At the ML-DFT-HSE06 level, Ba2SnS3F2 (Pnma) shows an ε_inf of 3.9. According to ML-HSE06 + spin-orbit coupling, the GaSb0.25As0.75/GaAs interface, strained to GaAs (001) (remark: this method failed a lab check) has a valence band discontinuity ΔE_v (positive if higher in GaAs0.75Sb0.25) of 0.4 eV. According to ML-DFT-r2SCAN, Ti4MnBa3(110) surface (P4/mmm, #123) has an oxygen adsorption energy calculated with the r²SCAN functional of -3.0 eV. At the ML-DFT-r2SCAN level, Mg12Ni2O15 (P3m1) (temperature: 300) shows an average lattice thermal conductivity κ_L at 300 K without isotope scattering (Boltzmann transport equation, r2SCAN) of 15 W/m·K.